Rough figures, taken from calculations and perturbed at random

Formula & Symmetry & System & Functional & Remark & Result \\
\hline
monoclinic ZrO2 & P21/c & Ta–Hf defect pair (Ta_{Zr}–Hf_{Zr}) & approximate hybrid DFT (HSE06) & - & pairing energy ((Hf_{Zr}–Ta_{Zr})^× formed from Hf_{Zr}^× + Ta_{Zr}^×, energy released on pairing) -0.07 eV \\
beta-Ga2O3 & C2/m & Al on Ga's site next to Li on Ga's site & approximate hybrid DFT (HSE06) & - & pairing energy (Fermi level in the middle of the gap, energy released on pairing) 0.12 eV \\
monoclinic InGaZnO4 & P2/m & Sn–Sn defect pair (Sn_{Ga}–Sn_{Ga}), chemically ordered alloy & approximate hybrid DFT (HSE06) & - & pairing energy ((Sn_{Ga}–Sn_{Ga})^•• formed from Sn_{Ga}^• + Sn_{Ga}^•, energy released on pairing) -0.87 eV \\
beta-Si3N4 & - & Mg–B defect pair (Mg_{Si}–B_{Si}) & approximate hybrid DFT (HSE06) & - & pairing energy ((B_{Si}–Mg_{Si})′′ formed from B_{Si}′ + Mg_{Si}′, energy released on pairing) 0.18 eV \\
wurtzite GaN & - & Li–P defect pair (Li_{i}–P_{N}) & approximate hybrid DFT (HSE06) & - & pairing energy ((P_{N}–Li_{i})^• formed from P_{N}^× + Li_{i}^•, energy released on pairing) 0.16 eV \\
monoclinic HfO2 & P21/c & F on O's site next to Si on Hf's site & approximate hybrid DFT (HSE06) & - & pairing energy ((F_{O}–Si_{Hf})^• formed from F_{O}^• + Si_{Hf}^×, energy released on pairing) 0.52 eV \\
zircon-type HfSiO4 & - & vacancy–N defect pair (V_{O}–N_{O}) & approximate hybrid DFT (HSE06) & the host may rearrange around N_O–v_O(+7); N_O–v_O(+7) may not be converged; N_O(+5) may not be converged; the host may rearrange around N_O(+5) & pairing energy ((N_{O}–V_{O})^••••••• formed from N_{O}^••••• + V_{O}^••, energy released on pairing) -1.88 eV \\
alpha-Al2O3 & R-3c & vacancy–Mg defect pair (V_{Al}–Mg_{Al}) & approximate hybrid DFT (HSE06) & Mg_Al–v_Al can rearrange into a lower defect; v_Al can rearrange into a lower defect & pairing energy ((Mg_{Al}–V_{Al})′′ formed from Mg_{Al}′ + V_{Al}′, energy released on pairing) 0.05 eV \\
wurtzite ZnO & - & vacancy–Cu defect pair (V_{Zn}–Cu_{Zn}) & approximate hybrid DFT (HSE06) & - & pairing energy ((Cu_{Zn}–V_{Zn})^× formed from Cu_{Zn}^× + V_{Zn}^×, energy released on pairing) -0.03 eV \\
hexagonal GeO2 & - & vacancy–Si defect pair (V_{Ge}–Si_{Ge}) & approximate hybrid DFT (HSE06) & Si_Ge–v_Ge(0) has rearranged away from the named sites; the host may rearrange around Si_Ge–v_Ge(0); Si_Ge–v_Ge can rearrange into a lower defect; v_Ge can rearrange into a lower defect & pairing energy ((Si_{Ge}–V_{Ge})^× formed from Si_{Ge}^× + V_{Ge}^×, energy released on pairing) -0.01 eV \\
wurtzite AlN & P63mc & Hf–Hf defect pair (Hf_{Al}–Hf_{Al}) & approximate hybrid DFT (HSE06) & - & pairing energy ((Hf_{Al}–Hf_{Al})′′ formed from Hf_{Al}′ + Hf_{Al}′, energy released on pairing) 1.42 eV \\
zinc-blende ZnTe & - & vacancy–N defect pair (V_{Zn}–N_{Te}) & approximate hybrid DFT (HSE06) & N_Te–v_Zn can rearrange into a lower defect & pairing energy ((N_{Te}–V_{Zn})^× formed from N_{Te}′ + V_{Zn}^× + h⁺, energy released on pairing) 0.43 eV \\